# ML estimates for materials that may not exist (not first-principles results)

lanthanum gallium garnet (La₃Ga₅O₁₂) (Ia3̄d) by ML-r²SCAN => static dielectric constant 13.7
In₆PRhS₁₀ (R3̄) by ML-r²SCAN => static dielectric constant 19.4